According to ML-r²SCAN, Ca2ZnHf (P4/mmm) has a VLT (10 nm film) of 37 %. According to ML-r2SCAN with HSE06's shift, amorphous In50Si46Sn4 oxide (remark: a learned potential made the glass; this method failed a lab check) has a refractive index at 633 nm of 1.79.